# Estimates from a network trained on simulations for materials that may not exist (not simulated directly)

YHfTaO6 (space group #33); ML-r2SCAN; shear modulus 97 GPa
CdAg (space group P-3m1); ML-r²SCAN+rVV10; shear modulus 22.3 GPa
tetragonal CoPt(101) on hcp Er(0001); ML-r²SCAN+rVV10 (remark: this method failed a lab check); work per unit area to separate the interface into two free surfaces 4.21 J/m2
LuZnSn (space group #109), Zn–Sn antisite pair, charge: 0; ML-r2SCAN; formation energy of a close antisite pair 0.55 eV